At the ML-PBEsol level, TiLa₂Tb₂C₃N₂ [C2/m, no. 12] shows an E_f of -0.8 eV/atom.